Machine-learning estimates, not calculations

Q: What does estimated r2SCAN+rVV10 give for Cr2AlC(0001) covered by Ti3InN(100)?
A: The work of separation W_sep is 4.5 J m-2.

Task: estimate the estimated r2SCAN+rVV10 result for Ti(0001) deposited on anti-CdI2-type Nb2C(01−11) (remark: this method has passed no lab check, and failed one on pairs that react).
Answer: work of separation W_sep 4.3 J m-2

Task: estimate the estimated r2SCAN+rVV10 result for Li2CN2(101) covered by LuPO4(110).
Answer: work of separation W_sep 0.7 J m-2

Q: What does estimated r2SCAN+rVV10 give for Bi2O2Se(103) covered by Sm2O2Te(103)?
A: The work of separation W_sep is 1.4 J m-2.

Task: estimate the estimated r2SCAN+rVV10 result for NdSF(001) covered by Pd7Se2(10-1) (remark: this method failed a lab check: work of separation).
Answer: work of separation W_sep 1.3 J m-2

Task: estimate the estimated r2SCAN+rVV10 result for LaCuO3(10-14) covered by Cu2SnTe3(010).
Answer: work of separation W_sep 0.8 J m-2

Task: estimate the estimated r2SCAN+rVV10 result for I4/mmm Ca4As2O(001) on Pnma BaH2(011).
Answer: work of separation W_sep 0.8 J m-2

Task: estimate the estimated r2SCAN+rVV10 result for Pm-3m ZrRh3(100) on Cmc21 Bi2GeO5(110) (remark: this method failed a lab check: work of separation).
Answer: work of separation W_sep 2.5 J m-2

Task: estimate the estimated r2SCAN+rVV10 result for Fm-3m ScB12(100) on Ibam Ba2ZnBi2(010) (remark: this method failed a lab check: work of separation).
Answer: work of separation W_sep 1.3 J m-2

Q: What does estimated r2SCAN+rVV10 give for ZrS2(0001) covered by RuSb2(110)?
A: The work of separation W_sep is 0.4 J m-2.

Q: What does estimated r2SCAN+rVV10 give for Mg2Si(110) covered by MgB2(10-11) (remark: this method failed a lab check: work of separation)?
A: The work of separation W_sep is 1.9 J m-2.

Q: What does estimated r2SCAN+rVV10 give for AgScSe2(0001) covered by β-Co(111) (remark: this method failed a lab check: work of separation)?
A: The work of separation W_sep is 1.3 J m-2.

Q: What does estimated r2SCAN+rVV10 give for BaO(100) covered by Bi2TeO6(110)?
A: The work of separation W_sep is 1 J m-2.

Task: estimate the estimated r2SCAN+rVV10 result for Zr2Ni(101) covered by Na(110).
Answer: work of separation W_sep 1.1 J m-2

Q: What does estimated r2SCAN+rVV10 give for NaHoS2(0001) covered by Mo3Ge(111) (remark: this method failed a lab check: work of separation)?
A: The work of separation W_sep is 1.4 J m-2.

Task: estimate the estimated r2SCAN+rVV10 result for Co(0001) deposited on monazite-type LaPO4(001) (remark: this method failed a lab check: a work of adhesion's change between two substrates).
Answer: work of separation W_sep 0.8 J m-2

Task: estimate the estimated r2SCAN+rVV10 result for LiH(100) covered by BaZnOS(010).
Answer: work of separation W_sep 0.3 J m-2

Q: What does estimated r2SCAN+rVV10 give for Ni(111) deposited on rock salt-type VC(110) (remark: this method has passed no lab check, and failed one on pairs that react)?
A: The work of separation W_sep is 4.8 J m-2.

Q: What does estimated r2SCAN+rVV10 give for CdO(100) covered by NiSi(011) (remark: this method failed a lab check: work of separation)?
A: The work of separation W_sep is 2.4 J m-2.

Task: estimate the estimated r2SCAN+rVV10 result for P4/mbm Mo3B2(100) on R-3 CaSnF6(01-12) (remark: this method failed a lab check: work of separation).
Answer: work of separation W_sep 1.8 J m-2

Task: estimate the estimated r2SCAN+rVV10 result for NdOBr(001) covered by Mo(100) (remark: this method failed a lab check: work of separation).
Answer: work of separation W_sep 0.7 J m-2

Task: estimate the estimated r2SCAN+rVV10 result for Pm-3n V3Ge(100) on Pm-3n Nb3Au(100).
Answer: work of separation W_sep 4.1 J m-2

Q: What does estimated r2SCAN+rVV10 give for BaTiF6(11-20) covered by Na3P(0001)?
A: The work of separation W_sep is 0.5 J m-2.

Task: estimate the estimated r2SCAN+rVV10 result for NbTe4(100) covered by Mo5Si3(100).
Answer: work of separation W_sep 2 J m-2

Task: estimate the estimated r2SCAN+rVV10 result for CaCO3(10-11) covered by Nb5Si3(101) (remark: this method failed a lab check: work of separation).
Answer: work of separation W_sep 1 J m-2

Task: estimate the estimated r2SCAN+rVV10 result for HfIr3(111) covered by NbSe2(0001).
Answer: work of separation W_sep 2 J m-2

Task: estimate the estimated r2SCAN+rVV10 result for I4/mcm Ta2B(001) on Fm-3m LiCl(100) (remark: this method failed a lab check: work of separation).
Answer: work of separation W_sep 0.4 J m-2

Task: estimate the estimated r2SCAN+rVV10 result for In(101) on Mo-ended Mo3Si(001) (A15 structure) (remark: this method has passed no lab check, and failed one on pairs that react).
Answer: work of separation W_sep 2.5 J m-2

Task: estimate the estimated r2SCAN+rVV10 result for Fm-3m TaN(100) on Im-3m Fe(100).
Answer: work of separation W_sep 2.9 J m-2

Q: What does estimated r2SCAN+rVV10 give for ScPtSb(100) covered by CdCl2(0001)?
A: The work of separation W_sep is 0.4 J m-2.

Task: estimate the estimated r2SCAN+rVV10 result for trigonal Si3N4(10-10) covered by Ir(100) (remark: this method failed a lab check: work of separation).
Answer: work of separation W_sep 3.3 J m-2

Q: What does estimated r2SCAN+rVV10 give for TaN(11-20) [P-6m2] covered by Ru2Si(010)?
A: The work of separation W_sep is 4 J m-2.